Learned estimates of DFT results (not first-principles results).

ZnS0.5Te0.5–aluminum phosphide heterointerface on GaAs(110) by ML-HSE06+SOC (remark: this method failed a lab check) → conduction-band offset (AlP minus ZnS0.5Te0.5) -0.47 eV
Ac3Bi2TeS7 (P-1) by ML-hybrid DFT (HSE06) → estimated energy band gap 0.81 eV
gallium(010)/calcium oxide (110) (rock salt structure) interface by ML-r2SCAN+rVV10 with HSE06 band edges → n-type SBH 1.74 eV
zinc(0001)/calcium oxide (110) (rock salt structure) interface by ML-r2SCAN+rVV10 with HSE06 band edges → n-type SBH 1.87 eV
Tb7Co7Sb7W14N (P4/nmm) by ML-DFT (r2SCAN) → plasma energy 1.98 eV
CaPmSmZn (P4mm, no. 99), point defect V(Ca)^0, Ca-rich by ML-DFT (r2SCAN) → formation enthalpy 1.32 eV
Te2Au3Al2 (Cmcm, no. 63), (041)-oriented surface by ML-DFT (r2SCAN) → WF 4.70 eV
SrNaZr (F-43m, no. 216), (311)-oriented surface by ML-r2SCAN+rVV10 → surface energy γ 0.51 J m-2